Surrogate-model predictions

[surrogate r2SCAN+rVV10] film of Nb5Si3(101) on In(101): work of separation = 2.5 J/m²
[surrogate r2SCAN+rVV10] I4/mcm Ta2B(101) on Cmcm La3TaO7(001) (remark: this method failed a lab check: work of separation): work of separation = 2.9 J/m²
[surrogate r2SCAN+rVV10] film of HfB12(110) on Cu(100): work of separation = 3.8 J/m²
[surrogate r2SCAN+rVV10] film of TaB2(0001) on Ac(111): work of separation = 3.3 J/m²
[surrogate r2SCAN+rVV10] film of Mg(0001) on LaRh(001): work of separation = 1.6 J/m²
[surrogate r2SCAN+rVV10] film of CoAl(110) on cubic CdSe(110) (remark: this method failed a lab check: work of separation): work of separation = 1.4 J/m²
[surrogate r2SCAN+rVV10] film of Mo2B(001) on NiB(111): work of separation = 5.1 J/m²
[surrogate r2SCAN+rVV10] film of InTe(111) on SrGa2Te4(010) (remark: this method failed a lab check: work of separation): work of separation = 0.5 J/m²
[surrogate r2SCAN+rVV10] film of Ag3Sn(021) on Ag2BaGeS4(110) (remark: this method failed a lab check: work of separation): work of separation = 1 J/m²
[surrogate r2SCAN+rVV10] film of Mo2GaC(0001) on ZrS(001): work of separation = 2.7 J/m²
[surrogate r2SCAN+rVV10] P63/mmc SrAgP(10-10) on Fd-3m ZnGa2O4(110): work of separation = 1 J/m²
[surrogate r2SCAN+rVV10] Cmce Ga(111) on R-3m Bi4Se3(0001): work of separation = 0.7 J/m²
[surrogate r2SCAN+rVV10] film of Pt3Si(10-1) on CuGaSe2(110) (remark: this method failed a lab check: work of separation): work of separation = 1.4 J/m²
[surrogate r2SCAN+rVV10] Cmcm Pd3Te2(010) on Fm-3m Al(110): work of separation = 2.7 J/m²
[surrogate r2SCAN+rVV10] film of WSi2(001) on Ag(110): work of separation = 2.3 J/m²
[surrogate r2SCAN+rVV10] Ce(111) on PtSi(210) (MnP structure) (remark: this method has passed no lab check, and failed one on pairs that react): work of separation = 3.1 J/m²
[surrogate r2SCAN+rVV10] film of LuS(100) on SrO2(001) (remark: this method failed a lab check: work of separation): work of separation = 2.9 J/m²
[surrogate r2SCAN+rVV10] film of SmRh(110) on NbAu2(10-11): work of separation = 3.1 J/m²
[surrogate r2SCAN+rVV10] Pnnm Pd2B(101) on Pm-3m SrHg(110): work of separation = 2.3 J/m²
[surrogate r2SCAN+rVV10] film of Ti2Se(010) on ZnWO4(110) (remark: this method failed a lab check: work of separation): work of separation = 2.6 J/m²
[surrogate r2SCAN+rVV10] film of Ti2O(01-11) on Sb2Te3(0001) (remark: this method failed a lab check: work of separation): work of separation = 1.7 J/m²
[surrogate r2SCAN+rVV10] film of LaGaO3(110) on LaFeO3(110): work of separation = 3.2 J/m²
[surrogate r2SCAN+rVV10] film of Sr2GeSe4(010) on TiO2(101) [I41/amd]: work of separation = 0.7 J/m²
[surrogate r2SCAN+rVV10] film of BaCeO3(010) on CaTe(100): work of separation = 0.9 J/m²